ML estimates for possibly hypothetical materials (not calculations).

* palladium silver antimonide (Pd9AgSb2) in P4/mmm, tetragonal: ML-DFT (r2SCAN) formation energy -0.29 eV per atom